Estimated by a model fitted to DFT

[ML-estimated hybrid DFT (HSE06)] α-gallium nitride, substitutional Si impurity at the Ga site paired with a substitutional Ta impurity at the Ga site: binding energy (positive if they attract) (Si_Ga(+1) + Ta_Ga(+2) → Si_Ga–Ta_Ga(+3)) = -0.84 eV